Estimated by a model fitted to DFT

Task: estimate the surrogate HSE06 result for one Mg atom in place of a host Al atom next to one Mn atom in place of a host La atom in rhombohedral LaAlO3 in R-3c (remark: shallow levels aren't counted).
Answer: transition level above valence band (-2/-3) 5.04 eV

Q: What does ML-estimated HSE06 give for the 1NN complex of S at a site normally held by N with the O-on-N substitution in orthorhombic Si2N2O (remark: shallow levels aren't counted)?
A: The thermodynamic charge transition level (+2/0) from the valence band is 3.46 eV.